Machine-learning estimates, not calculations

| formula | symmetry | case | theory | result |
|---|---|---|---|---|
| wurtzite zinc oxide | - | P dopant on a Zn site next to a Zn vacancy (P_Zn–V_Zn) | surrogate HSE06 | binding energy (positive if they attract) (Fermi level at the conduction band's bottom) 1.63 eV |
| monoclinic hafnium oxide | P21/c | P dopant on an O site next to the Li interstitial (P_O–Li_i) | ML-predicted HSE06 | binding energy (positive if they attract) (P_O(+3) + Li_i(+1) → P_O–Li_i(+4)) -0.23 eV |